amorphous 36.6La2O3–59.2MgO–4.2Y2O3 (mol%) by ML-r2SCAN meta-GGA (remark: a learned potential made the glass) => ΔEf -3.14 eV atom⁻¹
orthorhombic BaGeO3(001) covered by β-Ta2N(11-2-1) by ML-r2SCAN+rVV10 (remark: this method failed a lab check) => W_sep 1.39 J m⁻²